Machine-learning estimates for real and hypothetical materials.

Crystal; Symmetry; System; Theory; Result
Mn4Fe8Ir3RuO24; R32, No. 155; -; ML-r2SCAN+U; Young's modulus 168 GPa
tapiolite FeTa2O6; -; evaluated at temperature T = 300 K; ML-r2SCAN+U; four phonon percent of heat carrying phonons scattering 10.6